Calculated results with some random noise added

rhombohedral LaAlO3, N_O-Sr_La pair
functional: approximate DFT-HSE06
remark: the host may rearrange around N_O–Sr_La(+1)
(-1/+1) thermodynamic transition level below the conduction band edge: 3.03 eV

corundum (Al2O3), O_i defect
functional: approximate DFT-HSE06
(0/+1) thermodynamic transition level below the conduction band edge: 6.93 eV

beta-Ga2O3 (space group C2/m), Fe on Ga's site next to Mg on Ga's site
functional: approximate DFT-HSE06
(-1/0) thermodynamic transition level below the conduction band edge: 2.98 eV

diamond-cubic Ge (space group Fd-3m), As on Ge's site next to a vacancy of Ge
functional: approximate DFT-HSE06
(-3/-2) thermodynamic transition level below the conduction band edge: -0.11 eV